Machine-learning estimates, not calculations

Pmmn Cu3Sn(021) on Pnma IrSi(010) was studied in ML-predicted r2SCAN+rVV10, where its work of separation equals 2.7 J/m². NbC (100) on Hf (10-11) was studied in ML-predicted r2SCAN+rVV10, where its work of separation equals 3.7 J/m².